Properties predicted by machine learning for known or invented materials (not calculations).

ML-r2SCAN+U gives Ag2Cu3F10 [#1] (T/K = 300) an isotope-pure lattice thermal conductivity (LTC) of 1.53 W/mK.
ML-r2SCAN+rVV10 predicts that Ba3SmInS6 [R-3c] (at 300 K) has an isotope-pure lattice thermal conductivity (LTC) of 1.95 W/mK.
ML-r2SCAN predicts that lithium nitride (Li3N) [#194] (T/K = 300) has an isotope-pure lattice thermal conductivity (LTC) of 8.0 W/mK.
ML-r2SCAN predicts that KRbTaAsO4 [#194] (temperature: 300) has a mean κ_lat at 300 K with no phonon–isotope scattering (r2SCAN phonon BTE) of 2.86 W/mK.
ML-r2SCAN gives K2PbRh2O6 [C2/m] (at 300 K) an isotope-pure lattice thermal conductivity (LTC) of 7.3 W/mK.
ML-r2SCAN predicts that NaScMg6S8 [#160] has a mean κ_lat at 300 K with no phonon–isotope scattering (r2SCAN phonon BTE) of 10.5 W/mK.
ML-r2SCAN predicts that Y2WMoO8 [#26] (temperature: 300) has a mean κ_lat at 300 K with no phonon–isotope scattering (r2SCAN phonon BTE) of 5.1 W/mK.
ML-r2SCAN gives TlRu(SO4)2 [P4mm] (at 300 K) an isotope-pure lattice thermal conductivity (LTC) of 1.22 W/mK.
ML-r2SCAN predicts that CaMnZnPSe [#14] (T/K = 300) has an isotope-pure lattice thermal conductivity (LTC) of 2.56 W/mK.
ML-r2SCAN predicts that magnesium orthotitanate (Mg2TiO4) [#1] has a mean κ_lat at 300 K with no phonon–isotope scattering (r2SCAN phonon BTE) of 7.7 W/mK.
ML-r2SCAN predicts that C8H7N3 [#14] (temperature: 300) has a mean κ_lat at 300 K with no phonon–isotope scattering (r2SCAN phonon BTE) of 1.63 W/mK.
ML-r2SCAN predicts that ZnGeAsP [#9] (T/K = 300) has an isotope-pure lattice thermal conductivity (LTC) of 24.2 W/mK.